compound	symmetry	functional	reflectance (450 nm) [%]
Ni$_{5}$Co$_{2}$ZnTlHf	I$\bar{4}$m2, No. 119	ML-r2SCAN meta-GGA	53.5
NbGe	Cmcm, No. 63	ML-r2SCAN meta-GGA	48.1
W$_{4}$Mo$_{7}$AlSc	P4/nmm, No. 129	ML-r2SCAN meta-GGA	56.0
In$_{3}$Zn$_{3}$Al$_{10}$	P$\bar{6}$2m, No. 189	ML-r2SCAN meta-GGA	86.9
Au$_{2}$MgCa	Cmcm, No. 63	ML-r2SCAN meta-GGA	67.1
Y4ZnRhAu6	Cmmm	ML-r2SCAN meta-GGA	47.8
Rh$_{2}$Mg$_{3}$P$_{2}$	Pbcm, No. 57	ML-r2SCAN meta-GGA	42.1
ScTeSe	Cmcm, No. 63	ML-r2SCAN+rVV10	35.3
Pt$_{3}$CuCa$_{3}$	C2/m, No. 12	ML-r2SCAN meta-GGA	43.7
Y$_{5}$O$_{4}$	P6$_{3}$/mmc, No. 194	ML-r2SCAN meta-GGA	48.5
AlSi2B3RuW12	P4/mmm	ML-r2SCAN meta-GGA	53.9
Cs4CaF5	I4/m	ML-r2SCAN meta-GGA	5.0
Pr$_{4}$Sb$_{10}$Ru$_{3}$F$_{3}$	Pmm2, No. 25	ML-r2SCAN meta-GGA	45.7
ordered In$_{0.5}$Ga$_{0.5}$Sb$_{2}$	P2/c, No. 13	ML-r2SCAN+rVV10	59.5
Zr3PdCuAuAl3	P-6	ML-r2SCAN meta-GGA	51.6
Co$_{4}$Zr$_{3}$Hf$_{2}$As	Amm2, No. 38	ML-r2SCAN meta-GGA	53.5
Al$_{2}$CuIr	Cmme, No. 67	ML-r2SCAN meta-GGA	51.1
Ni$_{4}$Y$_{3}$Ge$_{4}$	Immm, No. 71	ML-r2SCAN meta-GGA	39.7
Ga$_{6}$Mn$_{2}$Ti	P$\bar{3}$1m, No. 162	ML-r2SCAN meta-GGA	55.2
Ge$_{2}$Bi$_{5}$	Imma, No. 74	ML-r2SCAN+rVV10	76.2
LaMg$_{2}$BaSb	P4/nmm, No. 129	ML-r2SCAN+rVV10	44.1
AgGa$_{8}$La$_{3}$	R3m, No. 160	ML-r2SCAN meta-GGA	64.3
Sn$_{18}$Ga$_{6}$Cr$_{3}$Sr$_{2}$Na	P$\bar{3}$m1, No. 164	ML-r2SCAN meta-GGA	65.2
Co$_{5}$TiB$_{2}$	Immm, No. 71	ML-r2SCAN meta-GGA	56.3